Task: estimate the ML-r2SCAN with HSE06 band edges result for ScPt on α-Ga2O3(0001) (remark: this method failed a lab check).
Answer: p-type barrier height 4.55 eV

Task: estimate the ML-r2SCAN with HSE06 band edges result for CuGa2 on Ga2AsSb(001) (remark: this method failed a lab check).
Answer: p-type barrier height 0.21 eV

Q: What does ML-r2SCAN with HSE06 band edges give for ZrRh3 on CdZnTe2(001) (remark: this method failed a lab check)?
A: The p-type barrier height is 0.66 eV.

Q: What does ML-r2SCAN with HSE06 band edges give for a WGe2/3C-SiC(110) stack (remark: this method failed a lab check)?
A: The p-type barrier height is 1.62 eV.

Q: What does ML-r2SCAN with HSE06 band edges give for a PdSn4/CdZnTe2(001) stack (remark: this method failed a lab check)?
A: The p-type barrier height is 0.81 eV.

Task: estimate the ML-r2SCAN with HSE06 band edges result for IrGe on c-BN(110) (remark: this method failed a lab check).
Answer: p-type barrier height 2.93 eV

Task: estimate the ML-r2SCAN with HSE06 band edges result for a TiSi2/AlN(000-1) stack (remark: this method failed a lab check).
Answer: p-type barrier height 3.67 eV

Q: What does ML-r2SCAN with HSE06 band edges give for a HfN/GaP(100) stack (remark: this method failed a lab check)?
A: The p-type barrier height is 1.10 eV.